Predictions of a model fitted to DFT for known or invented materials (not first-principles results)

Formula & Symmetry & System & Method & Remark & Result \\
\hline
ordered AlAs0.5P0.5 & #115 & O_As center, under the most favorable growth conditions for the defect & ML-r2SCAN with HSE06 band edges & further charges may be stable & formation energy E_f of the defect with charge +1 for a Fermi level at the top of the valence band 1.36 eV \\
Ba4Ta7Ge4SbO32 & #147 & - & ML-r2SCAN & - & maximum IR mode intensity 8292 km/mol \\
melilite-type Ba2MnGe2O7 & - & - & ML-HSE06 & - & birefringence 0.016 \\
V4AuAl & #65 & - & ML-r2SCAN & - & minimum plasma energy ħω_p 2.39 eV \\